Surrogate-model predictions

estimated HSE06 gives a nearest-neighbor pair of a Sn atom occupying a Si site and substitutional Al on the Si sublattice in 3C-SiC (space group F-43m) a binding energy of the -1 complex of -0.05 eV.